Estimates for ideal, clean interfaces

We ran ML-predicted r2SCAN+rVV10 on a Zr3Te(110)/ScGe(010) stack and found that its ideal work of separation (W_sep) is 2.92 J/m².

We ran ML-predicted r2SCAN+rVV10 on P-3m1 Ni2In3(01-11) on F-43m ZnTe(100) (remark: this method failed a lab check: work of separation) and found that its ideal work of separation (W_sep) is 1 J/m².